{"compound": "glassy Se-Ag (45 at.% Ag, balance Se)", "method": "ML-r2SCAN", "remark": "a learned potential made the glass", "zero-frequency dielectric constant": 21.2}
{"compound": "amorphous 53.7SnO₂–41.1GeO₂–5.3In₂O₃ (mol%)", "method": "ML-r2SCAN", "remark": "a learned potential made the glass", "zero-frequency dielectric constant": 12.3}
{"compound": "amorphous Al37B35Li15Si13 oxide", "method": "ML-r2SCAN", "remark": "a learned potential made the glass", "zero-frequency dielectric constant": 5.69}
{"compound": "glassy C-Si-Zr (6 at.% Si and 4 at.% Zr, balance C, ρ = 3.424 g/cm³)", "method": "ML-r2SCAN", "remark": "a learned potential made the glass", "zero-frequency dielectric constant": 11.9}
{"compound": "amorphous La38H62 at 1.818 g/cm³", "method": "ML-r2SCAN", "remark": "a learned potential made the glass", "zero-frequency dielectric constant": 15.7}
{"compound": "amorphous Si20Ge8Se47Te25", "method": "ML-r2SCAN", "remark": "a learned potential made the glass", "zero-frequency dielectric constant": 8.9}
{"compound": "glassy B28.4Mg18.2O38.4N14.9", "method": "ML-r2SCAN", "remark": "a learned potential made the glass", "zero-frequency dielectric constant": 6.95}
{"compound": "amorphous Hf66Sc34 oxide", "method": "ML-r2SCAN", "remark": "a learned potential made the glass", "zero-frequency dielectric constant": 19.8}